Yb3Si5/AlN(000-1) Schottky contact | ML-DFT-r2SCAN | interfacial energy 1.83 J/m²
Mg26LiO26I in P63 | ML-HSEsol | estimated VBM–CBM gap 5.34 eV
Ti2GaC(0001)/Ga2AsP(100) [zincblende (110)] | ML-r2SCAN+rVV10 (remark: this method failed a lab check) | work of interfacial separation 3.31 J/m²
Al5GaMg2 in I4/mmm | ML-DFT-r2SCAN | free-carrier plasma frequency 9.26 eV
amorphous Al2O3-HfO2-Ta2O5 (46.2 mol% HfO2 and 3.1 mol% Ta2O5, balance Al2O3) | ML-r2SCAN+rVV10 (remark: a learned potential made the glass) | formation energy -3.38 eV per atom
C16H11AsOS in Cc | ML-r2SCAN+rVV10 | CBM effective mass 5.6 m_0
Au(111) on NbN(001) (rock salt structure) | ML-r2SCAN+rVV10 (remark: this method failed a lab check) | work of separation (WoS) 1.99 J/m²
Si8BC6N in P21/m, neutral vacancy on the Si sublattice (V_Si), Si-rich | ML-DFT-r2SCAN | defect formation energy 3.03 eV